ML estimates (not simulated directly):

We ran ML-r2SCAN with spin–orbit coupling on SiSn2GeSe6 in P-1, triclinic and found that its E_g (r2SCAN+SOC) is 0.86 eV.